Calculated results with some random noise added

{"formula": "α-Al2O3", "case": "complex of the N-on-O substitution and Ga at a site normally held by Al at nearest-neighbour separation", "xc": "approximate HSE06", "transition level above valence band (+1/0) [eV]": 1.43}
{"formula": "4H-SiC", "case": "nearest-neighbor pair of a F_C substitution and substitutional As on the Si sublattice", "xc": "approximate HSE06", "complex binding energy with E_F at the conduction band's bottom [eV]": 2.5}
{"formula": "wurtzite GaN", "case": "1NN complex of In occupying one Ga site with the Mg-on-Ga substitution", "xc": "approximate HSE06", "remark": "a level of In_Ga–Mg_Ga(0) may be missing", "energy released by the reaction In_Ga(0) + Mg_Ga(0) → In_Ga–Mg_Ga(0) [eV]": -0.01}
{"formula": "monoclinic HfO2", "case": "Mg_Hf substitutional defect as a nearest neighbour of one Mg atom in place of a host Hf atom", "xc": "approximate HSE06", "energy lowering upon pairing, Mg_Hf(-2) + Mg_Hf(0) → Mg_Hf–Mg_Hf(-2) [eV]": 0.6}
{"formula": "HfZrO4", "sg": "Pc", "case": "Y-on-Hf substitution directly beside Ti on the Hf sublattice, an ordered alloy", "xc": "approximate HSE06", "binding energy (positive if they attract) (Fermi level at the conduction band's bottom) [eV]": -0.35}
{"formula": "monoclinic ZrO2", "case": "Ta_Zr-V_Zr complex", "xc": "approximate HSE06", "remark": "the host may rearrange around Ta_Zr–v_Zr(+1); the host may rearrange around Ta_Zr–v_Zr(0)", "+1/0 ionization level above the VBM [eV]": 1.83}
{"formula": "zircon-type HfSiO4", "case": "lanthanum in place of one hafnium atom beside a fluorine atom occupying an oxygen site", "xc": "approximate HSE06", "pair binding energy (F_O(+1) + La_Hf(0) → F_O–La_Hf(+1)) [eV]": 0.53}
{"formula": "zinc-blende GaAs", "sg": "F-43m", "case": "one Be atom in place of a host Ga atom next to Se on the As sublattice", "xc": "approximate HSE06", "binding energy of the pair in charge state 0 [eV]": 0.36}
{"formula": "wurtzite AlN", "case": "O substituting for N in the first coordination shell of the V_N defect", "xc": "approximate HSE06", "transition level above valence band (0/-1) [eV]": 4.61}